Surrogate-model predictions

compound, theory, remark, interfacial work of separation [J/m²]
LaAlO3(10−10) with a La(111) overlayer, estimated r2SCAN+rVV10, this method failed a lab check: a work of adhesion's change between two substrates, 1.6
TaN(11-20) [P-62m]/ScAl3(100) stack, estimated r2SCAN+rVV10, -, 3.2
Fm-3m CaO(100) on Fm-3m RbF(100), estimated r2SCAN+rVV10, -, 0.3
YIr2(100)/TiAl3(001) stack, estimated r2SCAN+rVV10, -, 4.6
Sb(0001)/Bi2Ru2O7(111) stack, estimated r2SCAN+rVV10, -, 0.7
HfB2(10-11)/rhombohedral LaAlO3(11-20) stack, estimated r2SCAN+rVV10, this method failed a lab check: work of separation, 2
Nb2B3(010)/WC(10-10) stack, estimated r2SCAN+rVV10, -, 5
Sr2B2O5(001)/BiAlO3(11-20) stack, estimated r2SCAN+rVV10, -, 1.4
TiRu(110)/GaS(0001) stack, estimated r2SCAN+rVV10, this method failed a lab check: work of separation, 1.3
YTaO4(010)/CaGeN2(110) stack, estimated r2SCAN+rVV10, -, 1.5
Be(0001)/TeO2(110) stack, estimated r2SCAN+rVV10, this method failed a lab check: work of separation, 1.5
SrIn2P2(0001)/KTbS2(0001) stack, estimated r2SCAN+rVV10, -, 0.4
ZnSb2O6(100)/BaCl2(100) stack, estimated r2SCAN+rVV10, -, 0.8
Ta5Si3(101)/TbMg(110) stack, estimated r2SCAN+rVV10, -, 2.7
MgAu(110)/TaN(10-10) [P-62m] stack, estimated r2SCAN+rVV10, -, 2.7
In(110)/SrWO4(001) stack, estimated r2SCAN+rVV10, this method failed a lab check: work of separation, 0.4